At the ML-DD-RSH-CAM level, interstitial H in YNbO4 in C2/c (remark: further charges may be stable) shows a (0/-) charge transition level above the VBM of 5.08 eV.
According to ML-r2SCAN with HSE06 band edges, Si on P's site in GaP2 in I4122 (remark: further charges may be stable) has a (0/-) charge transition level above the VBM of 0.19 eV.
According to ML-r2SCAN with HSE06 band edges, a substitutional C impurity at the N site (C_N) in CaIn2GeN4 in I-42m (remark: further charges may be stable) has a (0/-) charge transition level above the VBM of 1.45 eV.
At the ML-r2SCAN with HSE06 band edges level, Cl on O's site in Ba2Y(CO3)2F3 in Pbcn (remark: further charges may be stable) shows a (0/-) charge transition level above the VBM of 4.22 eV.
According to ML-r2SCAN with HSE06 band edges, a Te vacancy (V_Te) in BeGa2Te2 in I41/amd (remark: further charges may be stable) has a (0/-) charge transition level above the VBM of 0.52 eV.
At the ML-r2SCAN+rVV10 with HSE06 band edges level, a substitutional P impurity at the Bi site (P_Bi) in Bi2Te2S in R-3m (remark: further charges may be stable) shows a (0/-) charge transition level above the VBM of 0.95 eV.
At the ML-HSE06 level, a substitutional Al impurity at the Si site (Al_Si) in silicon disulfide in P21/c (remark: further charges may be stable) shows a (0/-) charge transition level above the VBM of 0.76 eV.
According to ML-HSE06, a substitutional In impurity at the Se site (In_Se) in GeIrSe in P21 (remark: further charges may be stable) has a (0/-) charge transition level above the VBM of 0.13 eV.
At the ML-r2SCAN with HSE06 band edges level, a substitutional Mg impurity at the Y site (Mg_Y) in cubic KY3F10 (remark: further charges may be stable) shows a (0/-) charge transition level above the VBM of 2.99 eV.
According to ML-HSE06, N on C's site in CH3N5 in P212121 (remark: further charges may be stable) has a (0/-) charge transition level above the VBM of 2.54 eV.
At the ML-r2SCAN+rVV10 with HSE06 band edges level, an As antisite on the Na site (As_Na) in NaCu5As2S8 in Pm (remark: further charges may be stable) shows a (0/-) charge transition level above the VBM of 0.90 eV.
According to ML-HSE06, interstitial H (H_i) in KCu3Te2 in C2/m (remark: further charges may be stable) has a (0/-) charge transition level above the VBM of 0.29 eV.
According to ML-HSE06, a substitutional Ag impurity at the Zn site (Ag_Zn) in Cu2ZnSiTe2S2 in C2 (remark: further charges may be stable) has a (0/-) charge transition level above the VBM of 0.05 eV.
According to ML-r2SCAN with HSE06 band edges, a substitutional Mg impurity at the Tb site (Mg_Tb) in TbSF in P4/nmm (remark: further charges may be stable; 4f levels left out) has a (0/-) charge transition level above the VBM of 0.35 eV.
According to ML-HSE06, Se vacancy in SnSe in P1 (remark: further charges may be stable) has a (0/-) charge transition level above the VBM of 0.78 eV.
According to ML-HSE06, a substitutional Cr impurity at the Re site (Cr_Re) in CsK2ReO4 in I-4 (remark: further charges may be stable) has a (0/-) charge transition level above the VBM of 2.04 eV.